These calculated values have been blurred a little, so none is exact

When bismuth replacing a silicon atom next to a tellurium atom occupying a silicon site in silicon is calculated with approximate HSE06, the ε(+3/+1) − E_V is -0.05 eV.
When the N_i defect and Ge substituting for Ga side by side in wurtzite GaN (space group P63mc) is calculated with approximate HSE06, the transition level above valence band (+1/0) is 2.1 eV.
We ran approximate HSE06 on the nearest-neighbour pair of the Ti_Hf substitutional defect and the Hf monovacancy in monoclinic HfO2 (space group P21/c) (remark: Ti_Hf–v_Hf(-4) may not be converged; some electrons of Ti_Hf–v_Hf(-5) may be the host's own; Ti_Hf–v_Hf(-5) may not be converged; Ti_Hf–v_Hf can rearrange into a lower defect) and found that its -4/-5 thermodynamic level (from VBM) is 5.26 eV.
When a complex of C replacing a Si atom and a missing Si atom in 4H-SiC is calculated with approximate HSE06 (remark: C_Si–v_Si(-4) may not be converged; C_Si–v_Si can rearrange into a lower defect; at or just beyond a band edge in HSE06), the transition level above valence band (-3/-4) is 3.47 eV.
When a complex of Ca substituting for La and N substituting for O in rhombohedral LaAlO3 is calculated with approximate HSE06 (remark: the host may rearrange around Ca_La–N_O(+1)), the thermodynamic charge transition level (+2/+1) from the valence band is 1.56 eV.
We ran approximate HSE06 on a single N atom replacing O paired with the Al_Si substitutional defect at nearest-neighbour distance in ZrSiO4 (space group I41/amd) (remark: the host may rearrange around Al_Si–N_O(+2)) and found that its +2/-1 thermodynamic level (from VBM) is 2.31 eV.
When the 1NN complex of Al occupying one Si site with Si on the Hf sublattice in hafnon (HfSiO4) is calculated with approximate HSE06 (remark: Al_Si–Si_Hf(+1) can rearrange into a lower defect; Al_Si–Si_Hf can rearrange into a lower defect; the host may rearrange around Al_Si–Si_Hf(+1); the host may rearrange around Al_Si–Si_Hf(+2)), the thermodynamic +2/+1 level above the valence band is -0.02 eV.
We ran approximate HSE06 on the nearest-neighbour pair of Sc substituting for Mg and the V_O defect in rock-salt MgO and found that its transition level above valence band (+1/0) is 5.76 eV.
When the Sr_Hf-Ti_Hf complex in HfZrO4 (space group Pc) (an ordered alloy) is calculated with approximate HSE06 (remark: the host may rearrange around Sr_Hf–Ti_Hf(0)), the (0/-2) level measured from the valence band maximum is 1.56 eV.
We ran approximate HSE06 on a vacancy left by a missing O atom directly beside the N-on-O substitution in β-Ga2O3 and found that its thermodynamic +2/+1 level above the valence band is 1.58 eV.
We ran approximate HSE06 on the Ca_Al-Y_Al pair in α-Al2O3 and found that its (+1/0) level measured from the valence band maximum is 0.18 eV.
We ran approximate HSE06 on a nearest-neighbor pair of Zr substituting for Sc and a N_O substitution in cubic Sc2O3 and found that its +2/+1 ionization level above the VBM is 1.92 eV.
When Cl on O's site in monoclinic ZrO2 (space group P21/c) is calculated with approximate HSE06 (remark: the host may rearrange around Cl_O(+3)), the E(+3/+1) − E_VBM is 0.59 eV.
When fluorine replacing a sulfur atom beside carbon in place of one sulfur atom in bulk 2H-MoS2 is calculated with approximate HSE06, the position of the 0/-1 level above the VBM is 0.47 eV.
When Cu on Zn's site next to N on O's site in B4 ZnO is calculated with approximate HSE06, the +3/+2 level, VBM-referenced is 0.43 eV.
When a vacancy of Ca next to interstitial F in fluorite CaF2 is calculated with approximate HSE06, the -1/-2 thermodynamic level (from VBM) is 1.86 eV.
When Si at an Y site in bixbyite Y2O3 is calculated with approximate HSE06, the transition level above valence band (+2/+1) is 0.59 eV.
When C on the As site beside As substituting for Ga in zinc-blende GaAs (space group F-43m) is calculated with approximate HSE06, the transition level above valence band (0/-1) is 1.78 eV.
When phosphorus on the germanium site paired with phosphorus at a germanium site in zinc-blende SiGe (an ordered alloy) is calculated with approximate HSE06 (remark: P_Ge–P_Ge can rearrange into a lower defect), the +2/+1 level, VBM-referenced is 0.97 eV.
We ran approximate HSE06 on a complex of Si on the B site and a V_N vacancy in h-BN (remark: Si_B–v_N(0) has rearranged away from the named sites) and found that its E(0/-1) − E_VBM is 3.84 eV.
When La on the Sr sublattice and the Sr monovacancy on neighbouring sites in tetragonal SrTiO3 (space group I4/mcm) is calculated with approximate HSE06 (remark: sensitive to the host's soft mode; the perfect host can distort, which the reference lacks; La_Sr–v_Sr(+1) has rearranged away from the named sites; the host may rearrange around La_Sr–v_Sr(+1)), the transition level above valence band (+1/-1) is 0.38 eV.
We ran approximate HSE06 on a complex of the F_i defect and a single Sn atom replacing Ga at nearest-neighbour separation in InGaZnO4 (space group P2/m) (an ordered alloy) and found that its location of ε(+1/0) above the valence band edge is 0.82 eV.